Formula & Method & Remark & Formation energy [eV/atom] \\
\hline
amorphous Sc66N24Zr10 at 2.474 g/cm³ & ML-r2SCAN+rVV10 & a learned potential made the glass & -0.80 \\
amorphous Si₄₂C₅₈ (at.%) & ML-r2SCAN & a learned potential made the glass & 0.28 \\
amorphous (GeO₂)₀.₇₅₁(HfO₂)₀.₁₅₉(Ga₂O₃)₀.₀₅₈(WO₃)₀.₀₃₂ & ML-r2SCAN+rVV10 & a learned potential made the glass & -2.04 \\
amorphous (La₂O₃)₀.₇₆(Bi₂O₃)₀.₂₄ & ML-r2SCAN+rVV10 & a learned potential made the glass & -3.08 \\
amorphous Fe₇₈Ni₇Si₁₅ & ML-r2SCAN & a learned potential made the glass & -0.02 \\
amorphous As₁₈B₂₀Se₂₃S₃₉ & ML-r2SCAN+rVV10 & a learned potential made the glass & -0.29 \\
amorphous Ti₁₅C₅₉H₂₆ (2.372 g/cc) & ML-r2SCAN+rVV10 & a learned potential made the glass & 0.11 \\
amorphous Sn40Al35In25 oxide & ML-r2SCAN+rVV10 & a learned potential made the glass & -2.22 \\